Ag2CdZn3Ga2S8 [P1], Pm substituting for Cd by ML-r²SCAN with HSE06 band edges (remark: further charges may be stable; 4f levels left out) → (0/+) donor level above the valence band 2.62 eV
P-62m TaN(10-11) on P4/nmm Ba2OTe(001) by ML-r²SCAN+rVV10 with HSE06 band edges (remark: this method failed a lab check) → n-SBH 0.45 eV